Machine-learning estimates, not calculations

Q: What does ML-r2SCAN+rVV10 give for Ta2Ni(211) grown on Sn(101)?
A: The work of interfacial separation is 3.2 J m-2.